Surrogate-model predictions

La(001) in contact with RuSi(110) (caesium chloride structure) by surrogate r2SCAN+rVV10 (remark: this method has passed no lab check, and failed one on pairs that react) → work of separation 2.54 J/m²
LaCuO3(01-12) (R-3c) on top of TiSi2(010) (Cmcm) by surrogate r2SCAN+rVV10 → work of separation 5.71 J/m²
RhTe(10-11) (P6_3/mmc) on top of GdNbO4(010) (C2/c) by surrogate r2SCAN+rVV10 (remark: this method failed a lab check: work of separation) → work of separation 0.57 J/m²
P63/mmc Os(0001) on Cmcm Sr3Sn2O7(100) by surrogate r2SCAN+rVV10 (remark: this method failed a lab check: work of separation) → work of separation 0.9 J/m²
SnSe(010) (Cmcm) on top of PdP2O6(010) (Pmna) by surrogate r2SCAN+rVV10 → work of separation 0.52 J/m²
NiTe2(0001) (P-3m1) on top of ZrCl2(0001) (R3m) by surrogate r2SCAN+rVV10 (remark: this method failed a lab check: work of separation) → work of separation 0.26 J/m²
YZn(100) (Pm-3m) on top of NbSe2(0001) (P6_3/mmc) by surrogate r2SCAN+rVV10 → work of separation 2.88 J/m²
TaN(11-20) (P-6m2) on top of MnPt(110) (P4/mmm) by surrogate r2SCAN+rVV10 → work of separation 3.53 J/m²